Approximate values: calculated results with some random noise added.

Density functional theory with approximate r2SCAN (Ansatz, on VASP's structure, k points: 4) puts the segregation energy E_seg from the bulk for B in a void of the film (site 1, with 1 Co and 3 Si as neighbours) at a contact of amorphous Co0.50Si0.50 on Si, sample 1 at -0.74 eV.
[approximate r2SCAN (VASP, relaxed)] The segregation energy E_seg from the bulk for Si-site In at the junction of amorphous Ti0.50(Si,Ge)0.50 with Si0.5Ge0.5 (sample no. 10, layer 3, site no. 1, local environment: 2 Ge, 2 Si) is about -0.7 eV.
For a system consisting of the B-for-Si substitution at plane 3, site 1 (4-fold coordinated by Si) in a-Zr0.50Si0.50-on-Si contact sample 3, the approximate r2SCAN (VASP, relaxed, k points: 4) segregation energy E_seg from the bulk is about -0.41 eV.
Using approximate r2SCAN (VASP, unrelaxed), we find that the segregation energy E_seg from the bulk for substitutional Sb on Si site 2 (1 Ti and 4 Si neighbours) in plane 1 of the a-Ti0.50Si0.50/Si contact (wide sample 9) is -0.56 eV.
